{"formula": "amorphous Te₅₁Ag₃₅P₈Se₆", "xc": "ML-r2SCAN+rVV10", "remark": "a learned potential made the glass", "E [GPa]": 32.6}
{"formula": "amorphous Si₀.₈₅Sr₀.₀₈Al₀.₀₇O₀.₆N₀.₈₆", "xc": "ML-r2SCAN+rVV10", "remark": "a learned potential made the glass", "E [GPa]": 160}
{"formula": "amorphous Si56B23Ca21 oxynitride with 29% N", "xc": "ML-r2SCAN+rVV10", "remark": "a learned potential made the glass", "E [GPa]": 86}
{"formula": "amorphous Al87Ba13 oxide", "xc": "ML-r2SCAN+rVV10", "remark": "a learned potential made the glass", "E [GPa]": 115}
{"formula": "amorphous Hf56Si27Y17 oxide", "xc": "ML-r2SCAN+rVV10", "remark": "a learned potential made the glass", "E [GPa]": 117}
{"formula": "amorphous Co80Hf15La5 oxide", "xc": "ML-r2SCAN+rVV10", "remark": "a learned potential made the glass", "E [GPa]": 112}
{"formula": "amorphous Na₂O–SiO₂–K₂O (33.6 mol% Na₂O, 50.7 mol% SiO₂, 15.7 mol% K₂O)", "xc": "ML-r2SCAN+rVV10", "remark": "a learned potential made the glass", "E [GPa]": 40.7}
{"formula": "amorphous P60Si27La13 oxide", "xc": "ML-r2SCAN+rVV10", "remark": "a learned potential made the glass", "E [GPa]": 54}
{"formula": "amorphous Sb53Ge15Se32", "xc": "ML-r2SCAN+rVV10", "remark": "a learned potential made the glass", "E [GPa]": 28.5}
{"formula": "amorphous B₂O₃–SiO₂–Al₂O₃ (25.6 mol% B₂O₃, 49.6 mol% SiO₂, 24.8 mol% Al₂O₃)", "xc": "ML-r2SCAN+rVV10", "remark": "a learned potential made the glass", "E [GPa]": 62}
{"formula": "Zr₆₆Ti₃₄ glass", "xc": "ML-r²SCAN", "remark": "a learned potential made the glass; the modulus is about 15% above a fully relaxed glass's", "E [GPa]": 68}
{"formula": "amorphous Ti47Hf40Nb13 oxide", "xc": "ML-r2SCAN+rVV10", "remark": "a learned potential made the glass", "E [GPa]": 126}
{"formula": "amorphous W₇₉N₂₁ (ρ = 2.897 g/cm³)", "xc": "ML-r2SCAN+rVV10", "remark": "a learned potential made the glass", "E [GPa]": 378}
{"formula": "amorphous ZrO₀.₅₅N₀.₉₇", "xc": "ML-r2SCAN+rVV10", "remark": "a learned potential made the glass", "E [GPa]": 152}
{"formula": "amorphous Ta₂O₅-MgO-HfO₂ (molar ratio 62.6:29.3:8.1)", "xc": "ML-r2SCAN+rVV10", "remark": "a learned potential made the glass", "E [GPa]": 99}
{"formula": "amorphous Si₀.₆₄Zr₀.₂₇B₀.₀₉O₁.₇₃N₀.₁₅", "xc": "ML-r2SCAN+rVV10", "remark": "a learned potential made the glass", "E [GPa]": 77}
{"formula": "amorphous BO₀.₆₃N₀.₅₈", "xc": "ML-r2SCAN+rVV10", "remark": "a learned potential made the glass", "E [GPa]": 86}
{"formula": "amorphous PbO-Al₂O₃ (molar ratio 88.9:11.1)", "xc": "ML-r2SCAN+rVV10", "remark": "a learned potential made the glass", "E [GPa]": 35.8}
{"formula": "amorphous Se₅₈Ta₂₃Sn₁₆S₃", "xc": "ML-r2SCAN+rVV10", "remark": "a learned potential made the glass", "E [GPa]": 33.2}
{"formula": "Zr₇₃Hf₁₅Sr₁₂ glass", "xc": "ML-r²SCAN", "remark": "a learned potential made the glass; the modulus is about 15% above a fully relaxed glass's", "E [GPa]": 50.4}
{"formula": "amorphous SiO₂–MgO–HfO₂ (58 mol% SiO₂, 29 mol% MgO, 13 mol% HfO₂)", "xc": "ML-r2SCAN+rVV10", "remark": "a learned potential made the glass", "E [GPa]": 90}
{"formula": "amorphous La₂O₃–TeO₂–Ta₂O₅–Nb₂O₅ (39.1 mol% La₂O₃, 43.8 mol% TeO₂, 11.7 mol% Ta₂O₅, 5.5 mol% Nb₂O₅)", "xc": "ML-r2SCAN+rVV10", "remark": "a learned potential made the glass", "E [GPa]": 64}
{"formula": "amorphous Bi₂O₃-Nb₂O₅-La₂O₃ (molar ratio 83:9:8)", "xc": "ML-r2SCAN+rVV10", "remark": "a learned potential made the glass", "E [GPa]": 44.8}
{"formula": "amorphous B₀.₅₁Hf₀.₃₃Zr₀.₁₆O₀.₅₁N₀.₈₃", "xc": "ML-r2SCAN+rVV10", "remark": "a learned potential made the glass", "E [GPa]": 132}
{"formula": "amorphous Si₄₉O₂₈N₂₃ (ρ = 2.856 g/cm³)", "xc": "ML-r2SCAN+rVV10", "remark": "a learned potential made the glass", "E [GPa]": 188}
{"formula": "amorphous SiO₂–Al₂O₃–Li₂O (74.2 mol% SiO₂, 14.5 mol% Al₂O₃, 11.3 mol% Li₂O)", "xc": "ML-r2SCAN+rVV10", "remark": "a learned potential made the glass", "E [GPa]": 74}
{"formula": "amorphous Se₇₂Ge₁₅Te₁₃", "xc": "ML-r2SCAN+rVV10", "remark": "a learned potential made the glass", "E [GPa]": 13.9}
{"formula": "amorphous HfO₂–Ta₂O₅ (84.4 mol% HfO₂, 15.6 mol% Ta₂O₅)", "xc": "ML-r2SCAN+rVV10", "remark": "a learned potential made the glass", "E [GPa]": 136}
{"formula": "amorphous Ge7In9Te49Se35", "xc": "ML-r2SCAN+rVV10", "remark": "a learned potential made the glass", "E [GPa]": 20.2}
{"formula": "amorphous Ga11Te84Se5", "xc": "ML-r2SCAN+rVV10", "remark": "a learned potential made the glass", "E [GPa]": 20.3}
{"formula": "amorphous Hf₀.₇₂Ba₀.₂₈O₀.₉₉N₀.₄₉", "xc": "ML-r2SCAN+rVV10", "remark": "a learned potential made the glass", "E [GPa]": 97}
{"formula": "amorphous P₀.₉Zr₀.₁O₀.₂₆N₁.₄₆", "xc": "ML-r2SCAN+rVV10", "remark": "a learned potential made the glass", "E [GPa]": 167}